compound & symmetry & functional & remark & estimated direct band gap [eV] \\
\hline
MgY$_2$S$_4$O$_{16}$ & C2/c, monoclinic & ML-r2SCAN & - & 6.36 \\
LiBa$_2$PuO$_6$ & Fm$\bar{3}$m, cubic & ML-HSE06 & - & 3.31 \\
Sn$_3$PBrClF$_6$ & C2/m, monoclinic & ML-HSE06 & - & 3.28 \\
Sc$_3$FeNiAu$_2$O$_{10}$ & Pm, monoclinic & ML-r²SCAN+U+rVV10 & - & 1.39 \\
LiTl$_2$SnBr$_5$ & Cmc2$_1$, orthorhombic & ML-r²SCAN+rVV10 & - & 2.58 \\
LiZnCrH$_6$ & P$\bar{3}$1c, trigonal & ML-r²SCAN+U & - & 3.15 \\
Rb$_4$Ca$_5$Cd$_5$Sn$_2$Se$_{16}$ & C2/c, monoclinic & ML-HSE06 & - & 2.13 \\
Y3In5O12 & P21/m & ML-r2SCAN & - & 2.43 \\
Na$_3$ScU$_2$N$_6$ & C2/m, monoclinic & ML-HSE06 & - & 2.68 \\
HfThCrAs$_2$O$_{10}$ & P$\bar{3}$1m, trigonal & ML-r2SCAN & - & 3.27 \\
Ca$_4$ScWReO$_{12}$ & R3m, rhombohedral & ML-HSE06 & - & 3.18 \\
TmInO$_3$ & P6$_3$/mmc, hexagonal & ML-HSE06 & 4f levels left out & 3.87 \\
K$_6$Sn$_5$I$_6$F$_{10}$ & C2/m, monoclinic & ML-HSE06 & - & 2.58 \\
Na$_{13}$Ca$_2$ZnCr$_3$O$_3$F$_{22}$ & P$\bar{1}$, triclinic & ML-HSE06 & - & 4.88 \\
La4InGa3O8 & P21/m & ML-r²SCAN+rVV10 & - & 0.94 \\
Mg$_2$NiTeO$_6$ & P4/mbm, tetragonal & ML-r²SCAN+U & - & 3.02 \\
Mg$_2$ZrBr$_8$ & P$\bar{4}$2$_1$c, tetragonal & ML-HSE06 & - & 3.71 \\
Ca2CuNSe & P4/mmm & ML-HSE06 & - & 1.42 \\
AlCr$_5$S$_8$ & P$\bar{4}$, tetragonal & ML-r2SCAN & - & 0.48 \\
SrTa$_2$Se$_6$ & P$\bar{3}$1m, trigonal & ML-HSE06 & - & 1.63 \\
C$_{24}$H$_{16}$N$_8$O$_{12}$ & P$\bar{1}$, triclinic & ML-r²SCAN+rVV10 & - & 2.15 \\
Rb2Cd(TeO3)2 & R-3m & ML-HSE06 & - & 4.97 \\
SrLiTaPtO$_6$ & R$\bar{3}$m, rhombohedral & ML-HSE06 & - & 3.67 \\
CsUO$_4$ & P2$_1$/c, monoclinic & ML-HSE06 & - & 3.54 \\
Na$_2$VOF$_4$ & C2/c, monoclinic & ML-r²SCAN+U & - & 2.20 \\
K$_7$NaCr$_8$Se$_{16}$ & P2$_1$, monoclinic & ML-r2SCAN & - & 0.75 \\
Ag$_2$Cs$_2$Sb$_2$O$_5$ & Cm, monoclinic & ML-HSE06 & - & 3.45 \\
Ba$_3$Cd$_2$Sc$_2$P$_2$O$_5$ & I4/mmm, tetragonal & ML-HSE06 & - & 1.88 \\
ClSc$_3$Cr$_2$O$_8$(OH)$_6$ & R$\bar{3}$m, rhombohedral & ML-HSE06 & - & 3.83 \\
Rb$_2$HgGeCl$_6$ & P$\bar{1}$, triclinic & ML-r²SCAN+rVV10 & - & 2.18 \\
CoNbO$_3$(CO$_2$) & P3m1, trigonal & ML-r²SCAN+rVV10 & - & 1.76 \\
LiY$_3$SnO$_7$ & P6$_3$, hexagonal & ML-HSE06 & - & 5.14 \\